Machine-learning estimates, not calculations

{"compound": "monoclinic HfO2", "space_group": "P21/c", "system": "extra N atom between lattice sites adjacent to the N interstitial", "method": "surrogate HSE06", "remark": "shallow levels aren't counted", "-4/-6 ionization level above the VBM [eV]": 4.27}
{"compound": "tetragonal ZrO2", "system": "diffusing Fe interstitials with charge 0", "method": "surrogate HSE06", "migration energy [eV]": 1.48}
{"compound": "alpha-Al2O3", "space_group": "R-3c", "system": "La_Al-Re_Al complex", "method": "estimated HSE06", "remark": "shallow levels aren't counted", "energy of the +3/+2 transition below the conduction band bottom [eV]": 6.84}
{"compound": "bixbyite In2O3", "space_group": "Ia-3", "system": "complex of La in place of one In atom and interstitial Ni", "method": "ML-HSE06", "remark": "shallow levels aren't counted", "ε(+1/0) measured down from the conduction band edge [eV]": 0.18}
{"compound": "zinc-blende SiC", "system": "Be on Si's site next to Ni on C's site", "method": "ML-estimated HSE06", "equilibrium binding energy at the conduction band's bottom [eV]": 0.97}